Rough figures, taken from calculations and perturbed at random.

Approximate HSE06 hybrid DFT 2D migration barrier in the (0 0 1) plane for diffusion of La-site Si via La vacancies in hexagonal lanthanum oxide (-2 charge state) (remark: The lowest form's or the saddle's largest moves, in the smaller cell and then in HSE06, add up to over 0.8 Å, so HSE06's value is less sure): about 2.04 eV.
For the lowest energy found relative to the nearest-neighbour configuration for defects 3.73 Å apart in charge state 0 for a Sc–P defect pair (Sc_Ga–P_N) in wurtzite gallium nitride (P6_3mc), the approximate r2SCAN meta-GGA value is about -0.4 eV.
The value we adopt for the approximate r2SCAN meta-GGA segregation energy E_seg from the In0.5Ga0.5As interior of Cd replacing Ga or In at the interface of In0.5Ga0.5As grown on InP(001) (0.72×10¹⁴ atoms/cm²) is about 0.04 eV.
Our approximate HSE06 + spin-orbit coupling estimate of the valence band lineup (In0.4375Al0.4375Ga0.125P0.625Sb0.375 measured from In0.125Al0.875P0.5625Sb0.4375) for In0.4375Al0.4375Ga0.125P0.625Sb0.375/In0.125Al0.875P0.5625Sb0.4375 on InP(001) is about 0.47 eV.
Within approximate r2SCAN meta-GGA, the lowest energy found relative to the nearest-neighbour configuration for defects 4.33 Å apart in charge state +1 for a La–F defect pair (La_Al–F_O) in α-alumina comes to about 0.34 eV.
